Estimates for ideal, clean interfaces

Within surrogate r2SCAN+rVV10, the barium calcium tungstate (110)/zinc gallium telluride (001) interface is found to have an ideal work of separation (W$_{sep}$) of 1.14 J/m².
Within surrogate r2SCAN+rVV10, the V$_{3}$Sn (110)/AlB2-type yttrium disilicide (10$\bar{1}$0) interface is found to have an ideal work of separation (W$_{sep}$) of 4.97 J/m².
Within surrogate r2SCAN+rVV10, the tantalum (111)/ZrIr$_{3}$ (100) interface is found to have an ideal work of separation (W$_{sep}$) of 6.05 J/m².
the germanium selenide (100)/ruthenium diphosphide (010) interface was studied in surrogate r2SCAN+rVV10, where its ideal work of separation (W$_{sep}$) equals 0.77 J/m².
Within surrogate r2SCAN+rVV10, the K$_{2}$MgH$_{4}$ (001)/aluminum phosphide (100) interface is found to have an ideal work of separation (W$_{sep}$) of 1 J/m².
I4/mcm BaTe2(101) on R-3m RbTmS2(0001) was studied in surrogate r2SCAN+rVV10, where its ideal work of separation (W$_{sep}$) equals 0.41 J/m².
the ceria (111)/cubic carbon (111) interface was studied in surrogate r2SCAN+rVV10, where its ideal work of separation (W$_{sep}$) equals 2.7 J/m².
Pm-3m VRh3(100) on I-42m Cu2CdGeSe4(001) was studied in surrogate r2SCAN+rVV10 (remark: this method failed a lab check: work of separation), where its ideal work of separation (W$_{sep}$) equals 2.48 J/m².
Pmmn RuB2(110) on P21/m Bi2In4S9(001) was studied in surrogate r2SCAN+rVV10 (remark: this method failed a lab check: work of separation), where its ideal work of separation (W$_{sep}$) equals 1.75 J/m².
the tungsten monoboride (112)/Zr$_{2}$Ni (101) interface was studied in surrogate r2SCAN+rVV10, where its ideal work of separation (W$_{sep}$) equals 4.29 J/m².
the ruthenium dioxide (101)/zirconium monotelluride (10$\bar{1}$0) interface was studied in surrogate r2SCAN+rVV10, where its ideal work of separation (W$_{sep}$) equals 0.47 J/m².
Within surrogate r2SCAN+rVV10, Fm-3m NbN(100) on R-3m Ca2PI(10-14) (remark: this method failed a lab check: work of separation) is found to have an ideal work of separation (W$_{sep}$) of 0.73 J/m².
Within surrogate r2SCAN+rVV10, the scandium (0001)/Al-ended Ta$_{2}$AlC (0001) (211 MAX type) interface (remark: this method has passed no lab check, and failed one on pairs that react) is found to have a separation work of 3.11 J/m².
Within surrogate r2SCAN+rVV10, the Ti$_{5}$Se$_{4}$ (110)/ruthenium aluminide (100) interface is found to have an ideal work of separation (W$_{sep}$) of 3.11 J/m².
C2/m Nb6C5(021) on Fm-3m Al(110) was studied in surrogate r2SCAN+rVV10, where its ideal work of separation (W$_{sep}$) equals 2.93 J/m².
Within surrogate r2SCAN+rVV10, the tantalum phosphide (001)/Sr$_{4}$As$_{2}$O (110) interface (remark: this method failed a lab check: work of separation) is found to have an ideal work of separation (W$_{sep}$) of 1.31 J/m².